{"compound": "CoH22C25N12", "space_group": "P2_1/c, no. 14", "method": "ML-r2SCAN+rVV10", "predicted E_g (direct) [eV]": 1.56}
{"compound": "Zn15Hf16OsO48", "space_group": "R3", "method": "ML-r2SCAN shifted to the HSE06 gap", "Abbe's number": 29.1}
{"compound": "ordered Ca4Zn0.6Cd0.4S5", "space_group": "P2/c, no. 13", "method": "ML-DFT-r2SCAN", "net magnetization [μ_B/atom]": 0.000}
{"compound": "K6Po2O", "space_group": "P-3m1, no. 164", "method": "ML-r2SCAN+rVV10", "cohesion energy calculated with SO coupling [eV/atom]": 2.45}